AgBiMo2O8 (P1) by ML-r2SCANh -> clamped-ion dielectric permittivity ε(∞) 5.11
C14H16N2O4 (Pc, No. 7) by ML-DFT-HSE06 -> clamped-ion dielectric permittivity ε(∞) 2.79
β-NaFeO2-type CdGeN2 by ML-DFT-r2SCAN -> clamped-ion dielectric permittivity ε(∞) 6.04
perovskite DyCoO3 by ML-r2SCAN+U and HSE06 -> clamped-ion dielectric permittivity ε(∞) 5.58
Li2C (Fm-3m) by ML-DFT-HSE06 -> clamped-ion dielectric permittivity ε(∞) 5.01
AgInSiSe4 (Cmmm, No. 65) by ML-r2SCAN and r2SCAN+rVV10 -> clamped-ion dielectric permittivity ε(∞) 7.07
KGdSiS2O2 (Pnma, No. 62) by ML-DFT-r2SCAN -> ion-clamped dielectric constant (r²SCAN) 3.65
BeGeClF3 (P-1, No. 2) by ML-DFT-r2SCAN -> clamped-ion dielectric permittivity ε(∞) 2.68